Estimates, from a fitted model

For each compound: ML-estimated elastic stiffness c_11 [GPa]; ML-estimated formation enthalpy [eV/atom]; ML-estimated volume per atom [Å³]; ML-estimated total thermal conductivity [W/m·K]; ML-estimated bulk modulus [gigapascals]
KB4.87Ga0.8: 276 -0.15 11.77 20 112
SnHg7As4Br6: 38.6 -0.40 28.2 0.42 26.2
Nb3.48Pt0.52: 303 -0.22 17.56 19 211
Se3Cr0.2Mo0.8N: 58 -0.23 23.1 2.1 25.5
Sb0.98As0.02: 92 -0.04 30.3 15 39.8
CsFeO2: 96 -1.79 18.61 3.1 59
rhombohedral CoO2V (R-3m): 263 -1.91 10.13 6.9 176
MoNbTa: 337 -0.12 17.21 60 226
Os0.6Ni0.4: 499 0.07 12.85 57 310
Zn0.74Mn0.18Ni0.08Ga0.3Al1.7O4: 298 -2.93 9.71 6.8 210
Be2O4Sn: 323 -2.58 9.38 14 194
CaFI: 66 -3.03 25.0 2.3 24.4
CsEu2I5: 28.0 -1.86 45.8 0.68 14.4
Br5CrRb2: 20.9 -1.54 32.8 0.64 12.9
CoEuS6SbZn: 87 -0.93 21.6 1.2 48.6
As4Cd2MgSr3: 93 -0.97 26.8 1.4 48.2